Estimates, from a fitted model

compound | ML-estimated enthalpy of formation ΔH_f [eV/at.]
InIr: -0.20
Na5TlH2Ti2O9: -2.11
Zn2Fe3 (I4/mmm): -0.04
Cu3Ni5 (Cmmm): -0.02
Rb2ZnH4: -0.31
OsN4: 0.57
OCl (Aea2): -0.14
RbHgBr2: -1.24
OsGe3: -0.10
NaBi2P3: -0.17
Na5Ag3: -0.01
Li3ZnAuI8: -0.83
KC3: 0.11
HoP2: -1.18
Cs3AuSe2: -1.10
Li14.778Al1.642Si4: -0.26